These calculated values have been blurred a little, so none is exact

Q: What does approximate DFT-HSE06 give for the F-W pair (F(O)–W(In)) in InGaZnO4 in #10 (atomically ordered alloy)?
A: The E_b for neutral defects (energy cost of separating the pair) is 0.05 eV.

Task: estimate the approximate DFT-HSE06 result for the B-Na pair (B(Mg)–Na(Mg)) in MgO.
Answer: E_b for neutral defects (energy cost of separating the pair) 6.39 eV

Task: estimate the approximate DFT-HSE06 result for Cd on Ga's site next to Zn on Ga's site in wurtzite GaN in P63mc.
Answer: E_b for Cd(Ga)′ + Zn(Ga)′ ⇌ (Cd(Ga)-Zn(Ga))′′ (energy cost of separating the pair) -0.5 eV

Q: What does approximate DFT-HSE06 give for the Ga-Y pair (Ga(Al)–Y(Al)) in AlN?
A: The E_b for neutral defects (energy cost of separating the pair) is 0.39 eV.

Q: What does approximate DFT-HSE06 give for Ca on Al's site next to Y on Al's site in α-Al2O3 in R-3c?
A: The E_b for neutral defects (energy cost of separating the pair) is 0.35 eV.

Task: estimate the approximate DFT-HSE06 result for Mg on Hf's site next to Si on Hf's site in HfZrO4 in Pc (an ordered alloy).
Answer: E_b for Mg(Hf)′′ + Si(Hf)^{×} ⇌ (Mg(Hf)-Si(Hf))′′ (energy cost of separating the pair) 0.75 eV

Task: estimate the approximate DFT-HSE06 result for the F-N pair (F(O)–N(O)) in A-type La2O3.
Answer: E_b for F(O)′ + N(O)′ ⇌ (F(O)-N(O))′′ (energy cost of separating the pair) 0.06 eV

Task: estimate the approximate DFT-HSE06 result for As on Si's site next to Sn on Ge's site in zinc-blende SiGe in F-43m (an ordered alloy) (remark: As_Si–Sn_Ge(+1) can rearrange into a lower defect; Sn_Ge(0) can rearrange into a lower defect).
Answer: E_b for As(Si)^{•} + Sn(Ge)^{×} ⇌ (As(Si)-Sn(Ge))^{•} (energy cost of separating the pair) 0.12 eV